ML estimates for real and hypothetical materials

CuMg4O5 (I4/mmm) by ML-r2SCAN+U => E_f -2.57 eV per atom
Sr3CaW4O16 (P21/c), Ca migration by the interstitial mechanism, charge: 2, path: the easiest by ML-HSE06 on a learned potential's paths => migration energy barrier 0.66 eV
CdBi2 (I4122) by ML-r2SCAN and r2SCAN+rVV10 => static relative permittivity 35.5
VNi2Ga on O-terminated diamond(111) by ML-r2SCAN with HSE06 band edges (remark: this method failed a lab check) => Schottky barrier to the conduction band 3.42 eV
(001) CaZnIn3 surface (I4mm) by ML-r2SCAN => E_surf 0.75 J/m²
Ba4TaBiO9 (Pc) by ML-r2SCAN => direction-averaged coefficient of linear thermal expansion (CLTE) at 300 K 9.8 10⁻⁶/K
junction between In0.25Ga0.75As0.5Sb0.5 and HgCdSe (6.25% Hg), (001) orientation, at the in-plane lattice constant of InP by ML-HSE06 + spin-orbit coupling (remark: this method failed a lab check) => conduction band offset Ec(Hg0.0625Cd0.9375Se) − Ec(In0.25Ga0.75As0.5Sb0.5) -0.46 eV
1L PtSe2 supported on Ag(110) by ML-r2SCAN+rVV10 => ideal work of separation (unrelaxed) 0.93 J/m²
La6RuPd2 (P21/c) by ML-r2SCAN => estimated band gap 0.00 eV
amorphous Zn51In28Hf21 oxide by ML-r2SCAN+rVV10 (remark: a learned potential made the glass) => formation energy relative to the pure elements -2.17 eV per atom
Au impurity in Ru at T = 500 K by ML-r2SCAN => ΔG_seg at grain boundaries -0.72 eV
(11-26) ZnIn2Ga surface (P-6m2) by ML-r2SCAN => E_surf 0.45 J/m²
1L InSe supported on Sb(0001) by ML-r2SCAN+rVV10 with HSE06 band edges (remark: this method failed a lab check) => Schottky barrier to the conduction band 0.39 eV
Ir3Ge2 (C2221) by ML-r2SCAN => Drude plasma frequency 2.55 eV
La3WCu4 (P4/mmm) by ML-r2SCAN => E_f 0.05 eV per atom
film of Ru3In on a-Al2O3 by ML-r2SCAN (remark: a learned potential made the glass) => work of separation W_sep without relaxation 0.79 J/m²
film of FeMg on a-HfO2 by ML-r2SCAN (remark: a learned potential made the glass) => work of separation W_sep without relaxation 1.89 J/m²
Zn0.5Mg0.2Ti0.2Sn0.1O1.3 glass by ML-r2SCAN+rVV10 (remark: a learned potential made the glass) => formation energy relative to the pure elements -2.28 eV per atom
AgCN2H3 (2L) by ML-r2SCAN+rVV10 (remark: this method failed a lab check) => work of adhesion (Wad) 0.357 J/m²
trigonal BaMg2As2(0001)/palmierite-type Ba3V2O8(0001) heterostructure by ML-r2SCAN+rVV10 with HSE06 band edges => valence band offset Ev(BaMg2As2) − Ev(Ba3V2O8) 4.09 eV
Ac2MgRuO6 (R-3) by ML-r2SCAN => elastic shear modulus 71 GPa
monoclinic ZnV2O6(10-1)/orthorhombic AlInN2(010) [wurtzite (10-10)] heterostructure by ML-r2SCAN+rVV10 with HSE06 band edges => valence band offset Ev(ZnV2O6) − Ev(AlInN2) -1.49 eV
Dy2HfS5 (Pnma) by ML-r2SCAN => electron effective mass m* 0.72 m_e
(111) niobium pentoxide surface (Fm-3m) by ML-r2SCAN => r2SCAN Ead(H2O) -0.91 eV